Estimated by a model fitted to DFT

crystal	theory	remark	work of separation [J/m²]
LaCd(100) [Pm-3m] on a WN(10-12) [P-6m2] substrate	estimated r2SCAN+rVV10	-	3.2
Pmn21 WTe2(001) on Fm-3m Pd(110)	estimated r2SCAN+rVV10	-	1.6
Ir(100) [Fm-3m] on an Ir3Si(001) [I4/mcm] substrate	estimated r2SCAN+rVV10	-	6.2
Fm-3m Co2FeAl(111) on Pnma MoGe2(101)	estimated r2SCAN+rVV10	-	3.9
MoB2(10-14) [R-3m] on a CsCl(110) [Pm-3m] substrate	estimated r2SCAN+rVV10	this method failed a lab check: work of separation	0.6
PdCu3(110) [Pm-3m] on a Cs(100) [Im-3m] substrate	estimated r2SCAN+rVV10	-	1.1
Sn(100) [I4_1/amd] on an As2Se3(010) [P2_1/c] substrate	estimated r2SCAN+rVV10	this method failed a lab check: work of separation	0.4
Pa-3 MgSe2(110) on Cc Cu2GeS3(010)	estimated r2SCAN+rVV10	-	0.6
Ga(100) [Cmce] on a TaC(100) [Fm-3m] substrate	estimated r2SCAN+rVV10	-	1.3
Ti2GaC(0001) [P6_3/mmc] on a Co(0001) [P6_3/mmc] substrate	estimated r2SCAN+rVV10	-	5.1
P-3m1 SrZn2As2(0001) on I-42d AgInSe2(101)	estimated r2SCAN+rVV10	-	0.6
FeAl3Si2(110) [Pbcn] on a TaN(11-20) [P-62m] substrate	estimated r2SCAN+rVV10	-	2.2
TaS2(0001) [P6_3/mmc] on a Cr3C2(100) [Pnma] substrate	estimated r2SCAN+rVV10	-	2.6
Al(001) on Sc2Si2O7(110) (thortveitite structure)	estimated r2SCAN+rVV10	this method failed a lab check: a work of adhesion's change between two substrates	0.7
Fm-3m TaN(100) on P63/mmc MnSb(10-10)	estimated r2SCAN+rVV10	-	1.2
Ti3Al(10-10) [P6_3/mmc] on a GaO2H(100) [Pnma] substrate	estimated r2SCAN+rVV10	this method failed a lab check: work of separation	3